Estimates for ideal, clean interfaces

Hf(0001) deposited on PtCoO2(11−20) by surrogate r2SCAN+rVV10 (remark: this method has passed no lab check, and failed one on pairs that react) → interfacial work of separation 4.8 J/m^2
cubic InAs(110) on top of tetragonal MgF2(110) by surrogate r2SCAN+rVV10 → interfacial work of separation 0.3 J/m^2
P-3m1 Ni2In3(01-11) on Fm-3m HgF2(110) by surrogate r2SCAN+rVV10 (remark: this method failed a lab check: work of separation) → interfacial work of separation 2 J/m^2
P63/mmc Re(0001) on Cmcm ScSi(001) by surrogate r2SCAN+rVV10 → interfacial work of separation 3.6 J/m^2
rutile-type IrO2(100) on top of monoclinic MoO2(010) by surrogate r2SCAN+rVV10 → interfacial work of separation 1.2 J/m^2
hexagonal KSnAs(10-10) on top of cubic KZnF3(100) by surrogate r2SCAN+rVV10 → interfacial work of separation 0.7 J/m^2
Cu3Au(111) deposited on Li3PO4(110) by surrogate r2SCAN+rVV10 (remark: this method failed a lab check: a work of adhesion's change between two substrates) → interfacial work of separation 0.6 J/m^2
Fm-3m Ni(100) on Fm-3m ScSe(100) by surrogate r2SCAN+rVV10 → interfacial work of separation 2.5 J/m^2
Ir(111) deposited on anatase-type TiO2(001) by surrogate r2SCAN+rVV10 (remark: this method failed a lab check: a work of adhesion's change between two substrates) → interfacial work of separation 1.3 J/m^2
cubic CsCl(100) on top of tetragonal CuGaSe2(110) by surrogate r2SCAN+rVV10 → interfacial work of separation 0.5 J/m^2
Cr(110) deposited on Y2SiO5(−111) by surrogate r2SCAN+rVV10 (remark: this method failed a lab check: a work of adhesion's change between two substrates) → interfacial work of separation 1.6 J/m^2
hexagonal K3P(10-10) on top of cubic VFeSb(110) by surrogate r2SCAN+rVV10 → interfacial work of separation 1 J/m^2
cubic ZrC(100) on top of orthorhombic Rb2PtS2(001) by surrogate r2SCAN+rVV10 (remark: this method failed a lab check: work of separation) → interfacial work of separation 0.4 J/m^2
δ-TaNi3(001) on top of orthorhombic SrN6(113) by surrogate r2SCAN+rVV10 (remark: this method failed a lab check: work of separation) → interfacial work of separation 0.9 J/m^2
cubic Fe(111) on top of MgCu2-type HfMo2(111) by surrogate r2SCAN+rVV10 → interfacial work of separation 4.5 J/m^2
hexagonal Mg(10-11) on top of MgCu2-type NdPt2(100) by surrogate r2SCAN+rVV10 → interfacial work of separation 2.5 J/m^2